Rough figures, taken from calculations and perturbed at random

approximate r2SCAN predicts that P interstitial [+1] in 3C-SiC (unpaired electrons: 2) (remark: If the spin changes on the way, to 0 unpaired electrons, the barrier in HSE06 could be as low as 2.20 eV) has a migration barrier (in all three dimensions) of 2.79 eV.
approximate HSE06 predicts that C on O moving with a neighbouring V_O in charge state -2 in Al2O3 (C2/m) (θ-phase) (remark: At the highest saddle the closed shell isn't the lowest electronic state) has an activation energy for migration (along [0 1 0]) of 4.1 eV.
approximate r2SCAN gives mobile interstitial Ni [0] in zinc-blende InP a long-range migration barrier (in all three dimensions) of 0.59 eV.
approximate HSE06 gives interstitial indium diffusion in Ge (Fd-3m) (diamond-cubic, charge +1) a migration barrier (in all three dimensions) of 1.61 eV.
approximate r2SCAN gives the interstitial Ni atom with charge 0 in La2O3 (hexagonal) a long-range migration barrier (within the (0 0 1) plane) of 0.79 eV.
approximate r2SCAN gives Ag(i) in the +1 charge state in Ga2O3 (C2/m) (β-phase) a diffusion barrier (along [0 1 0]) of 0.13 eV.
approximate r2SCAN gives migration of interstitial H in WSe2 (P63/mmc) (bulk 2H, charge +1) a rate-limiting migration barrier (within the (0 0 1) plane) of 1.38 eV.
approximate r2SCAN predicts that Hf in interstitial configuration in the +4 charge state in SnO2 (rutile) has a long-range migration barrier (along [0 0 1]) of 1.29 eV.